compound  space group  system  theory  result
MnRhSn4  I422  -  ML-r2SCAN  ΔHf -0.16 eV atom⁻¹
CeGeLu  Pc, #7  (011)-oriented surface  ML-r2SCAN  electron work function 2.89 eV